Estimates for ideal, clean interfaces

Fm-3m ScS(100) on Fm-3m Au(110) was studied in surrogate r2SCAN+rVV10, where its work of separation (WoS) equals 1.8 J/m².
Fd-3m ZrW2(110) on P21/c Bi2O3(010) was studied in surrogate r2SCAN+rVV10 (remark: this method failed a lab check: work of separation), where its work of separation (WoS) equals 2.3 J/m².
Within surrogate r2SCAN+rVV10, Nb3Al2C(100) (P4132)/magnesium sulfide (100) (Fm-3m) (remark: this method failed a lab check: work of separation) is found to have a work of separation (WoS) of 1.3 J/m².
Within surrogate r2SCAN+rVV10, Pt2B(0001) (P63/mmc)/zirconium trialuminide (101) (I4/mmm) is found to have a work of separation (WoS) of 4.6 J/m².
Within surrogate r2SCAN+rVV10, Pm-3m VRh3(100) on Pnma Ir2Si(010) is found to have a work of separation (WoS) of 5.8 J/m².
Within surrogate r2SCAN+rVV10, a silver(001)/rock salt-type zirconium carbide (110) stack (remark: this method has passed no lab check, and failed one on pairs that react) is found to have an interfacial cleavage energy of 2.3 J/m².
Pm-3m Ni3Si(100) on Immm RbO(001) was studied in surrogate r2SCAN+rVV10 (remark: this method failed a lab check: work of separation), where its work of separation (WoS) equals 0.6 J/m².
Within surrogate r2SCAN+rVV10, trititanium aluminide (0001) (P63/mmc)/BaMoO3(100) (Pm-3m) is found to have a work of separation (WoS) of 3.6 J/m².
Within surrogate r2SCAN+rVV10, I4/mcm W2B(101) on P63/mmc Cd(10-10) is found to have a work of separation (WoS) of 2.6 J/m².
TmTl(110) (Pm-3m)/chromium antimonide (0001) (P63/mmc) was studied in surrogate r2SCAN+rVV10, where its work of separation (WoS) equals 2 J/m².